A fitted model's guesses for known or invented materials (not first-principles results)

1. TiTa3Co2 in Fmm2, no. 42: ML-r²SCAN modulus of rigidity (G) 63 GPa
2. BaSr2MoN4 in Pmn21, no. 31: ML-r²SCAN modulus of rigidity (G) 19 GPa
3. InRh3F12 in P-3m1, no. 164: ML-r2SCAN+U modulus of rigidity (G) 30 GPa
4. Zr2ZnSi in Amm2: ML-r²SCAN modulus of rigidity (G) 82 GPa